Machine-learning estimates, not calculations

With ML-HSE06, we obtain for the Mg-on-Hf substitution and one W atom in place of a host Hf atom side by side in HfO2 [Pca21] (remark: shallow levels aren't counted) a -2/-3 level relative to the VBM of 5.12 eV.
Calculations on the Al_Si-W_Si complex in 4H-SiC [P63mc] with ML-estimated HSE06 (remark: shallow levels aren't counted) yield a position of the +1/0 level above the VBM of 1.62 eV.
Calculations on a nearest-neighbor pair of Sc in place of one Ti atom and an Al_Ti substitution in rutile TiO2 with ML-predicted HSE06 (remark: shallow levels aren't counted) yield a ε(+1/0) above the valence band maximum of 0.36 eV.
With ML-predicted HSE06, we obtain for the nearest-neighbour configuration of a single Sc atom replacing Cu and Cl at a site normally held by O in cuprite Cu2O (remark: shallow levels aren't counted) a thermodynamic charge transition level (+1/0) from the valence band of 1.41 eV.
Calculations on a Cr interstitial beside Na on the In site in bixbyite In2O3 [Ia-3] with ML-estimated HSE06 (remark: shallow levels aren't counted) yield a thermodynamic charge transition level (+1/0) from the valence band of 2.2 eV.
Calculations on Zn substituting for Ge and the Ga_Ge substitutional defect on neighbouring sites in α-Ge with ML-predicted HSE06 (remark: shallow levels aren't counted) yield a (-1/-2) level measured from the valence band maximum of 0.27 eV.
Calculations on the Y_Sc-H_i pair in bixbyite Sc2O3 with surrogate HSE06 (remark: shallow levels aren't counted) yield a thermodynamic +1/-1 level above the valence band of 3.72 eV.
Calculations on the As_O-Na_Al complex in sapphire (Al2O3) with surrogate HSE06 (remark: shallow levels aren't counted) yield a location of ε(+5/+4) above the valence band edge of 0.61 eV.
Calculations on an extra C atom between lattice sites in the first coordination shell of substitutional As on the N site in sinoite (Si2N2O) with surrogate HSE06 (remark: shallow levels aren't counted) yield a E(+2/+1) − E_VBM of 1.42 eV.
With ML-predicted HSE06, we obtain for the As_Ca substitutional defect and substitutional C on the F site on neighbouring sites in CaF2 [Fm-3m] (remark: shallow levels aren't counted) a (-3/-4) level measured from the valence band maximum of 8.77 eV.
Calculations on the nearest-neighbour pair of the K-on-In substitution and one Ga atom in place of a host In atom in zinc-blende InP with ML-HSE06 (remark: shallow levels aren't counted) yield a 0/-1 thermodynamic level (from VBM) of 0.46 eV.
With surrogate HSE06, we obtain for the Ag_Ga-V_Ga pair in zinc-blende GaP (remark: shallow levels aren't counted) a -1/-2 level relative to the VBM of 1 eV.
With ML-predicted HSE06, we obtain for a complex of Mo at a W site and a Ti_W substitution in bulk 2H-WSe2 (remark: shallow levels aren't counted) a E(-1/-2) − E_VBM of 0.71 eV.
Calculations on the F_As substitutional defect in the first coordination shell of one Cr atom in an interstitial position in zinc-blende GaAs with surrogate HSE06 (remark: shallow levels aren't counted) yield a position of the +2/+1 level above the VBM of 0.48 eV.
With surrogate HSE06, we obtain for C replacing a N atom next to substitutional Si on the N sublattice in hexagonal GaN (remark: shallow levels aren't counted) a transition level for +2/0 relative to the VBM of 0.96 eV.
With ML-predicted HSE06, we obtain for Cu on Ga's site next to interstitial Na in beta-Ga2O3 (remark: shallow levels aren't counted) a ε(+1/0) above the valence band maximum of 1.26 eV.
With ML-estimated HSE06, we obtain for Ta on Ga's site next to Te on As's site in CuAu-I ordered InGaAs2 [P-4m2] (an ordered alloy) (remark: shallow levels aren't counted) a transition level above valence band (+2/+1) of 0.15 eV.
With ML-estimated HSE06, we obtain for substitutional gold on the silicon sublattice paired with a fluorine interstitial in zinc-blende SiGe (an ordered alloy) (remark: shallow levels aren't counted) a +1/0 ionization level above the VBM of 0.1 eV.
Calculations on phosphorus on the oxygen site paired with silicon in place of one hafnium atom in HfZrO4 [Pc] (an ordered alloy) with ML-estimated HSE06 (remark: shallow levels aren't counted) yield a +5/+3 charge-state transition energy above the VBM of 2.23 eV.
Calculations on the nearest-neighbour configuration of one As atom in place of a host N atom and the Sn_Al substitutional defect in wurtzite AlN [P63mc] with ML-estimated HSE06 (remark: shallow levels aren't counted) yield a thermodynamic charge transition level (+3/+2) from the valence band of 0.14 eV.
With estimated HSE06, we obtain for the Li_i-Li_i pair in alpha-quartz SiO2 [P3221] (remark: shallow levels aren't counted) a ε(+2/0) above the valence band maximum of 4.97 eV.
Calculations on C on O's site next to interstitial Na in wurtzite BeO [P63mc] with ML-HSE06 (remark: shallow levels aren't counted) yield a transition level for 0/-1 relative to the VBM of 4.09 eV.
With estimated HSE06, we obtain for the H_i defect and a single H atom replacing Si on neighbouring sites in Si-I (remark: shallow levels aren't counted) a ε(0/-1) − E_V of 0.87 eV.
With surrogate HSE06, we obtain for substitutional iodine on the oxygen sublattice paired with interstitial manganese in rutile SnO2 (remark: shallow levels aren't counted) a thermodynamic +3/+2 level above the valence band of 1.63 eV.
With ML-estimated HSE06, we obtain for the P_S substitutional defect paired with the Nb-on-W substitution at nearest-neighbour distance in bulk 2H-WS2 (remark: shallow levels aren't counted) a thermodynamic charge transition level (0/-1) from the valence band of 0.29 eV.
With ML-predicted HSE06, we obtain for the 1NN complex of substitutional Nb on the B site with an empty B lattice site in h-BN [P63/mmc] (remark: shallow levels aren't counted) a thermodynamic +2/+1 level above the valence band of 0.08 eV.
Calculations on a nearest-neighbor pair of Hf at a Zr site and Be substituting for Zr in monoclinic ZrO2 with ML-predicted HSE06 (remark: shallow levels aren't counted) yield a ε(+2/+1) referenced to the valence band edge of 0.27 eV.
With ML-estimated HSE06, we obtain for Sr on In's site next to W on In's site in InGaZnO4 [P2/m] (an ordered alloy) (remark: shallow levels aren't counted) a E(+2/+1) − E_VBM of 2.4 eV.